Estimates for ideal, clean interfaces

estimated r2SCAN+rVV10 predicts that a film of hexagonal WC(10-10) on cubic PtP2(100) (remark: this method failed a lab check: work of separation) has a work of separation of 3.2 J/m². estimated r2SCAN+rVV10 predicts that a film of tetragonal Ta2Ni(110) on hexagonal BaAg5(10-10) has a work of separation of 2.87 J/m². estimated r2SCAN+rVV10 gives a film of hexagonal TaSi2(0001) on cubic GaAs(100) (remark: this method failed a lab check: work of separation) a work of separation of 1.97 J/m². estimated r2SCAN+rVV10 predicts that a film of hexagonal SrCuAs(0001) on rhombohedral BaTiF6(11-20) has a work of separation of 0.84 J/m². estimated r2SCAN+rVV10 gives a film of trigonal Co2AlSi2(01-11) on bcc Cs(110) a work of separation of 0.86 J/m². estimated r2SCAN+rVV10 predicts that a film of hexagonal Nb2AlC(0001) on tetragonal AgInS2(110) (remark: this method failed a lab check: work of separation) has a work of separation of 3.07 J/m². estimated r2SCAN+rVV10 gives a film of monoclinic HgCdO2(100) on tetragonal AgInS2(110) a work of separation of 0.75 J/m². estimated r2SCAN+rVV10 predicts that a film of cubic V3Si(111) on hexagonal Ho(0001) has a work of separation of 3.38 J/m². estimated r2SCAN+rVV10 predicts that a film of CrSi2-type TaGe2(0001) on trigonal ZrSe2(0001) (remark: this method failed a lab check: work of separation) has a work of separation of 0.76 J/m². estimated r2SCAN+rVV10 predicts that a film of D8m W5Si3(110) on cubic SrTl(110) has a work of separation of 2.09 J/m². estimated r2SCAN+rVV10 gives I4/mmm SrGa4(101) on Fm-3m Ag(110) a work of separation of 1.87 J/m². estimated r2SCAN+rVV10 predicts that a film of hexagonal Ti2AlC(0001) on HfO2(010) [Pbca] (remark: this method failed a lab check: work of separation) has a work of separation of 3.29 J/m². estimated r2SCAN+rVV10 predicts that a film of hexagonal AlB2(10-12) on β-Co(110) has a work of separation of 4 J/m². estimated r2SCAN+rVV10 gives a film of γ-Ni(111) on monoclinic Cu6Sn5(001) a work of separation of 2.91 J/m². estimated r2SCAN+rVV10 gives the RuAl(110)/ZnO(10−10) interface (remark: this method failed a lab check: a work of adhesion's change between two substrates) a work of separation of 1.92 J/m². estimated r2SCAN+rVV10 gives NiAl(110) on W2B(101) (CuAl2 structure) (remark: this method has passed no lab check, and failed one on pairs that react) a work of separation of 4.01 J/m². estimated r2SCAN+rVV10 gives a film of B3 AlSb(110) on rhombohedral RbTbSe2(10-14) a work of separation of 0.45 J/m². estimated r2SCAN+rVV10 gives a film of monoclinic TaTe2(20-1) on Co2Si-type Ni2Ge(100) a work of separation of 1.09 J/m². estimated r2SCAN+rVV10 predicts that a film of rhombohedral LaCuO2(01-12) on tetragonal RbN3(001) has a work of separation of 0.53 J/m². estimated r2SCAN+rVV10 gives a film of tetragonal TiAl(110) on monoclinic Cu6Sn5(110) a work of separation of 2.68 J/m². estimated r2SCAN+rVV10 predicts that a film of face-centered cubic Au(100) on orthorhombic Sr3P4(010) (remark: this method failed a lab check: work of separation) has a work of separation of 1.42 J/m². estimated r2SCAN+rVV10 predicts that a film of hexagonal ZrB2(11-20) on rhombohedral LaAlO3(01-12) (remark: this method failed a lab check: work of separation) has a work of separation of 2.47 J/m². estimated r2SCAN+rVV10 predicts that a film of cubic YB12(110) on A15 W(110) has a work of separation of 6.81 J/m². estimated r2SCAN+rVV10 predicts that a film of monoclinic Ni3Sn4(001) on cubic V3Ge(110) has a work of separation of 3.61 J/m². estimated r2SCAN+rVV10 predicts that a film of tetragonal MnIr(101) on orthorhombic AlInN2(100) [wurtzite (11-20)] (remark: this method failed a lab check: work of separation) has a work of separation of 2.52 J/m². estimated r2SCAN+rVV10 gives a film of cubic LaPb3(100) on cubic AgSbF6(100) (remark: this method failed a lab check: work of separation) a work of separation of 2.68 J/m². estimated r2SCAN+rVV10 gives a film of hexagonal Si3N4(10-10) on monoclinic Bi2Se3O10(110) a work of separation of 1.18 J/m². estimated r2SCAN+rVV10 predicts that a film of orthorhombic Si2CN4(100) on cubic RbBr(100) has a work of separation of 0.46 J/m². estimated r2SCAN+rVV10 predicts that a film of orthorhombic Ba2ZnAs2(010) on half-Heusler YPtSb(100) has a work of separation of 1.3 J/m². estimated r2SCAN+rVV10 gives a film of monoclinic TaSe3(001) on D03-ordered Fe3Al(111) a work of separation of 1.99 J/m². estimated r2SCAN+rVV10 gives Fm-3m CdO(100) on Pnna BiNbO4(110) a work of separation of 1.05 J/m². estimated r2SCAN+rVV10 gives the Pd(001)/C54-type TiSi2(001) interface (remark: this method has passed no lab check, and failed one on pairs that react) a work of separation of 4.47 J/m².